Approximate values from a learned model for known or invented materials

When NiTiYbZn (space group No. 47) is calculated with ML-r²SCAN, the bare intraband plasma frequency ħω_p is 3.1 eV.
When Cr₂AlC (0001) on a Ta₅B₆ (111) substrate is calculated with ML-r²SCAN+rVV10, the work function difference (Cr₂AlC minus Ta₅B₆) is 0.1 eV.
We ran ML-r²SCAN+rVV10 on Ag₂Ga₂SeTe₃ (space group No. 5) and found that its longitudinal sound velocity vL is 3.5 km s⁻¹.
When MgMn₂O₈Sr₃ (space group No. 166) is calculated with ML-r²SCAN+U and HSE06, the stiffness matrix element C13 is 63 GPa.